These calculated values have been blurred a little, so none is exact.

The short answer is that the approximate DFT-HSE06 E_seg (relative to bulk InP) for O in place of As or P at the interface of In0.5Ga0.5As on InP(001) (1.43×10¹⁴ per cm²) is -0.1 eV.
For interfacial As-site Bi in the Al₀.₅Ga₀.₅As/GaAs(001) heterostructure (0.78×10¹⁴ per cm²), we find the approximate DFT-r2SCAN E_seg (relative to bulk Al₀.₅Ga₀.₅As) to be about -0.27 eV.
The approximate DFT-r2SCAN data give the E_seg (relative to bulk Si₀.₇₅Ge₀.₂₅) for the Si₀.₇₅Ge₀.₂₅/Si(110) heterojunction with Zn on an interfacial Ge or Si site (0.6×10¹⁴ per cm²) (remark: the alloy is an ordered stand-in) as about 0.00 eV.
Entry for F as an interstitial at the interface of GaAs on Ge(001) (1.55×10¹⁴ per cm²): approximate DFT-r2SCAN E_seg (relative to bulk GaAs) = about -0.2 eV.
For magnesium replacing germanium or silicon at the interface between the Ge layer and the Si₀.₂₅Ge₀.₇₅(001) substrate (1.59×10¹⁴ per cm²) (remark: the alloy is an ordered stand-in), the E_seg (relative to bulk Si₀.₂₅Ge₀.₇₅) at the approximate DFT-HSE06 level of theory is -0.21 eV.
Evaluating the energy change on moving the impurity from bulk germanium to the interface for Be in place of Ge or Si at the interface of Ge on Si(110) (1.59×10¹⁴ per cm²) with approximate DFT-r2SCAN gives 0.14 eV.
In this work, the E_seg (relative to bulk GaAs) for the Fe-for-Al or Fe-for-Ga substitution at the heterointerface of Al₀.₂₅Ga₀.₇₅As on (001)-oriented GaAs (1.56×10¹⁴ per cm²) at the approximate DFT-HSE06 level is about 0.0 eV.
The approximate DFT-HSE06 value of the energy change on moving the impurity from bulk silicon to the interface for Cu as an interstitial at the interface of Si0.5Ge0.5 on Si(111) (1.95×10¹⁴ per cm²) (remark: another sort of site lies lower; the alloy is an ordered stand-in) is about -0.04 eV.
For Si in place of Al or Ga at the interface of Al0.5Ga0.5As on GaAs(001) (1.56×10¹⁴ per cm²), the approximate DFT-HSE06 E_seg (relative to bulk Al₀.₅Ga₀.₅As) is about 0.0 eV.
Based on approximate DFT-r2SCAN, the energy change on moving the impurity from bulk germanium to the interface for the Ge/Si(111) heterostructure with an interfacial Ge or Si atom replaced by Zn (1.95×10¹⁴ per cm²) is estimated at about 0.14 eV.
Question: For the Ge-for-Ga or Ge-for-In substitution at the heterointerface of In₀.₂₅Ga₀.₇₅As on (001)-oriented GaAs (1.56×10¹⁴ per cm²), what is the E_seg (relative to bulk In₀.₂₅Ga₀.₇₅As) in approximate DFT-r2SCAN? Answer: 0.0 eV.
